Machine-learning estimates, not calculations

Q: What does ML-predicted r2SCAN+rVV10 give for a film of Be (0001) on Al-terminated V$_2$AlC (0001) (remark: this method has passed no lab check, and failed one on pairs that react)?
A: The work of separation (WoS) is 2.58 J/m².

Q: What does ML-predicted r2SCAN+rVV10 give for InSe (0001) (P6$_3$/mmc)/TiO$_2$ (101) (P4$_2$/mnm)?
A: The work of interfacial separation is 0.26 J/m².

Task: estimate the ML-predicted r2SCAN+rVV10 result for ThRh$_3$ (100) (Pm-3m)/Ba$_2$NF (10-14) (R-3m) (remark: this method failed a lab check: work of separation).
Answer: work of interfacial separation 2.34 J/m²

Q: What does ML-predicted r2SCAN+rVV10 give for W$_2$C (010) (Pbcn)/Sr$_3$BiN (110) (Pm-3m) (remark: this method failed a lab check: work of separation)?
A: The work of interfacial separation is 2.05 J/m².

Task: estimate the ML-predicted r2SCAN+rVV10 result for LaRu$_2$ (111) (Fd-3m)/KMgF$_3$ (100) (Pm-3m) (remark: this method failed a lab check: work of separation).
Answer: work of interfacial separation 0.63 J/m²

Q: What does ML-predicted r2SCAN+rVV10 give for YSi$_2$ (103) (I4$_1$/amd)/YCuS$_2$ (100) (Pnma) (remark: this method failed a lab check: work of separation)?
A: The work of interfacial separation is 0.86 J/m².

Task: estimate the ML-predicted r2SCAN+rVV10 result for AlAs (110) (F-43m)/ZnSnP$_2$ (101) (I-42d).
Answer: work of interfacial separation 1.06 J/m²

Q: What does ML-predicted r2SCAN+rVV10 give for MoSi$_2$ (101) (I4/mmm)/Nb$_3$Au (100) (Pm-3n)?
A: The work of interfacial separation is 4.26 J/m².

Task: estimate the ML-predicted r2SCAN+rVV10 result for TiAl$_3$ (101) (I4/mmm)/K$_2$S$_3$ (010) (Cmc2$_1$) (remark: this method failed a lab check: work of separation).
Answer: work of interfacial separation 2.61 J/m²

Task: estimate the ML-predicted r2SCAN+rVV10 result for P-421m BaTe3(100) on Fm-3m SrF2(110).
Answer: work of interfacial separation 0.22 J/m²

Q: What does ML-predicted r2SCAN+rVV10 give for TiAl (110) (P4/mmm)/Fe (110) (Im-3m)?
A: The work of interfacial separation is 4.29 J/m².

Q: What does ML-predicted r2SCAN+rVV10 give for Cd (10-11) (P6$_3$/mmc)/Ti$_2$C (100) (Fd-3m)?
A: The work of interfacial separation is 2.33 J/m².

Task: estimate the ML-predicted r2SCAN+rVV10 result for NaHoS$_2$ (10-14) (R-3m)/AgLaOS (102) (P4/nmm).
Answer: work of interfacial separation 1.02 J/m²

Q: What does ML-predicted r2SCAN+rVV10 give for a film of Y (0001) on ε-TaN-structured TaN (11−20) (remark: this method has passed no lab check, and failed one on pairs that react)?
A: The work of separation (WoS) is 3.42 J/m².

Task: estimate the ML-predicted r2SCAN+rVV10 result for LaCu$_2$ (10-11) (P6/mmm)/CaAg (010) (Cmcm).
Answer: work of interfacial separation 1.36 J/m²

Q: What does ML-predicted r2SCAN+rVV10 give for NiS (11-20) (R3m)/K$_2$SnCl$_6$ (110) (Fm-3m) (remark: this method failed a lab check: work of separation)?
A: The work of interfacial separation is 0.22 J/m².